Surrogate-model predictions

Compound	Symmetry	Case	Method	Result
rutile GeO2	-	Al(i) with charge +1	estimated r2SCAN	kinetic barrier to long-range diffusion 1.57 eV
cubic Sc2O3	Ia-3	nearest-neighbor pair of a lithium atom at an interstitial site and zirconium replacing a scandium atom	surrogate HSE06	binding energy of the complex formed via Zr_Sc(-1) + Li_i(0) → Zr_Sc–Li_i(-1) 0.47 eV
bulk 2H-WSe2	-	C_W-N_Se complex	ML-estimated HSE06	binding energy (positive if they attract) (C_W(0) + N_Se(-1) → C_W–N_Se(-1)) -0.21 eV
zinc-blende CdTe	-	Y on interstitial sites, q = +1	ML-estimated r2SCAN	rate-limiting migration barrier 0.96 eV